Estimates from a network trained on simulations for real and hypothetical materials (not first-principles results).

AgMg(110) on SiO2(100) (rutile structure) by ML-r²SCAN+rVV10 with HSE06 band edges → electron barrier 1.81 eV